# Surrogate-model predictions for possibly hypothetical materials (not calculations)

When Sc migration by the vacancy mechanism in Sc2Se3 [R-3m] (charge: 3, path: the easiest) is calculated with ML-r2SCAN+rVV10 on a learned potential's paths, the migration barrier is 1.31 eV.
When N migration by the vacancy mechanism in N3Cu [Pm-3m] (path: the easiest) is calculated with ML-r2SCAN on a learned potential's paths, the migration barrier is 0.68 eV.
When Ge migration by the interstitial mechanism in ZrGe3 [Cmcm] (path: the easiest) is calculated with ML-r2SCAN on a learned potential's paths, the migration barrier is 0.32 eV.
We ran ML-r2SCAN on a learned potential's paths on Si vacancy migration in Lu₃Sc₁₂Si₁₆ [C2/m] (path: the easiest) and found that its migration barrier is 0.97 eV.
When O vacancy migration in Hf₂Ti₉SnO₂₄ [P-1] (ion charge: -2, path: the easiest) is calculated with ML-HSE06 on a learned potential's paths, the migration barrier is 0.96 eV.
When Zn hopping between interstitial positions in Mg₂₁Zn₈Fe₃S₃₂ [R3m] (ion charge: 2, path: the easiest) is calculated with ML-HSE06 on a learned potential's paths, the migration barrier is 0.82 eV.
When Al hopping between interstitial positions in ordered Ga₀.₇₅Al₀.₂₅P [P-43m] (ion charge: 3, path: the easiest) is calculated with ML-r2SCAN on a learned potential's paths, the migration barrier is 1.28 eV.
When Ca migration by the interstitial mechanism in Ca2Sn [Fm-3m] (charge: 2, path: the easiest) is calculated with ML-HSE06 on a learned potential's paths, the migration barrier is 0.63 eV.
We ran ML-r2SCAN on a learned potential's paths on Ca hopping between interstitial positions in Ca₁₆Si₁₇N₃₄ [F-43m] (path: the easiest) and found that its migration barrier is 1.32 eV.
We ran ML-r2SCAN on a learned potential's paths on C migration by the vacancy mechanism in Sc4SiCBi [Cmcm] (path: the easiest) and found that its migration barrier is 2.73 eV.
When La vacancy migration in strontium lanthanum gallate [Cmcm] (ion charge: 2, path: the easiest) is calculated with ML-r2SCAN on a learned potential's paths, the migration barrier is 2.79 eV.
When S hopping between interstitial positions in CaZnCd₃Hg₃Se₂S₆ [P-4m2] (path: the easiest) is calculated with ML-r2SCAN+rVV10 on a learned potential's paths, the migration barrier is 0.41 eV.
When F migration by the interstitial mechanism in Al7O2F17 [Cc] (charge: -1, path: the easiest) is calculated with ML-r2SCAN on a learned potential's paths, the migration barrier is 0.31 eV.
When Ge migration by the vacancy mechanism in VGe2 [P6422] (path: the easiest) is calculated with ML-r2SCAN on a learned potential's paths, the migration barrier is 0.32 eV.
When B hopping between interstitial positions in Ho₃FeB₇ [Cmcm] (path: the easiest) is calculated with ML-r2SCAN on a learned potential's paths, the migration barrier is 0.48 eV.
We ran ML-r2SCAN+U on a learned potential's paths on Sr migration by the vacancy mechanism in SrMnO3 [P63/mmc] (charge: 2, path: the easiest) and found that its migration barrier is 3.29 eV.
We ran ML-HSE06 on a learned potential's paths on Ge hopping between interstitial positions in germanium monoxide [Fm-3m] (ion charge: 2, path: the easiest) and found that its migration barrier is 0.33 eV.
When Sr vacancy migration in Sr₃Mo₂O₉ [C2/c] (ion charge: 2, path: the easiest) is calculated with ML-HSE06 on a learned potential's paths, the migration barrier is 0.93 eV.
We ran ML-r2SCAN+rVV10 on a learned potential's paths on S hopping between interstitial positions in CuIn₅S₈ [C2] (path: the easiest) and found that its migration barrier is 0.57 eV.
When O vacancy migration in BGaO₃ [P6₃/mmc] (ion charge: -2, path: the easiest) is calculated with ML-HSE06 on a learned potential's paths, the migration barrier is 1.31 eV.
When Br vacancy migration in TaOBr₂ [Pmmn] (ion charge: 2, path: the easiest) is calculated with ML-HSE06 on a learned potential's paths, the migration barrier is 0.77 eV.
We ran ML-r2SCAN on a learned potential's paths on O migration by the vacancy mechanism in Ba3YB9O18 [P63/m] (charge: -2, path: the easiest) and found that its migration barrier is 0.86 eV.
We ran ML-r2SCAN on a learned potential's paths on Cd vacancy migration in cadmium diarsenide [P4₃2₁2] (ion charge: 2, path: the easiest) and found that its migration barrier is 0.72 eV.
When Sr hopping between interstitial positions in strontium metaniobate [Pbam] (ion charge: 2, path: the easiest) is calculated with ML-r2SCAN on a learned potential's paths, the migration barrier is 3.00 eV.